Estimates, from a fitted model

compound | ML-estimated thermal conductivity [W/(m K)]
CuBTe2: 9.7
MnPPd3: 12.6
CsCaVO4: 1.93
Mg0.99Ba0.01Te: 5.4
Mg8Sn3Si: 3.84
Cs3Sb2I6Cl3: 0.276
Mn3SeO2: 3.23
Gd0.05Tb0.95Sb: 9.1